Estimated by a model fitted to DFT

zinc-blende SiC, germanium–oxygen defect pair (GeSi–OSi)
functional: ML-HSE06
binding energy (positive if they attract) (Ge_Si(0) + O_Si(+2) → Ge_Si–O_Si(+2)): 0.06 eV

HfO2 [Pca21], Mn on Hf's site next to Si on Hf's site
functional: surrogate HSE06
remark: shallow levels aren't counted
transition level above valence band (+2/+1): 0.83 eV

HfZrO4 (hafnium zirconium oxide) [Pc, monoclinic], gallium–oxygen defect pair (Ga_{Hf}–O_{i}), an ordered alloy
functional: ML-predicted HSE06
remark: shallow levels aren't counted
transition level above valence band (+1/-1): 1.3 eV

diamond-cubic Ge, carbon–lithium defect pair (C_{i}–Li_{i})
functional: ML-estimated HSE06
remark: shallow levels aren't counted
transition level above valence band (0/-1): 0.73 eV

monoclinic ZrO2 [P21/c], Al on Zr's site next to a vacancy of Zr
functional: ML-predicted HSE06
remark: shallow levels aren't counted
transition level above valence band (-1/-3): 2.06 eV

rutile GeO2, germanium-vacancy-assisted migration of germanium-site beryllium, net charge -6
functional: surrogate HSE06
migration barrier: 2.28 eV

fluorite-type CaF2, interstitial indium diffusion, triply positive
functional: estimated r2SCAN
migration barrier: 2.29 eV

hafnon (HfSiO4), lanthanum–sodium defect pair (La_{Hf}–Na_{i})
functional: ML-HSE06
binding energy (positive if they attract) (Fermi level at mid-gap): 0.5 eV

h-BN [P6_3/mmc, hexagonal], titanium–titanium defect pair (TiB–TiB)
functional: ML-predicted HSE06
remark: shallow levels aren't counted
transition level above valence band (+2/+1): 1.67 eV

anatase TiO2, interstitial germanium diffusion, net charge 0
functional: ML-estimated r2SCAN
migration barrier: 1.03 eV

cubic Sc2O3 [Ia-3], I on O's site next to P on O's site
functional: estimated HSE06
binding energy (positive if they attract) (I_O(+1) + P_O(+3) → I_O–P_O(+4)): 0.48 eV

bixbyite Y2O3, interstitial phosphorus diffusion, singly negative
functional: ML-estimated r2SCAN
migration barrier: 1.34 eV